Predictions of a model fitted to DFT for known or invented materials (not first-principles results).

Calculations on Mo10Ge6B (P-31m) with ML-DFT (r2SCAN) yield a C33 of 384 GPa.